# Estimates from a network trained on simulations (not calculations)

compound  space group  functional  remark  result
NbWSe₅ bilayer  -  ML-r²SCAN+rVV10  this method failed a lab check  work of separation 0.368 J/m²
Al₃Tl₃Cu₂WSe₆O₃₀  P-1, No. 2  ML-HSE  -  estimated band gap 3.33 eV
Mg₆Sc₂Ga₄O₁₅ (magnesium scandium gallium oxide)  Cc, No. 9  ML-r²SCAN  -  electronic permittivity 3.49
glassy Si₀.₈₃Ta₀.₁₇Ox  -  ML-r²SCAN  a learned potential made the glass  formation energy -2.93 eV/atom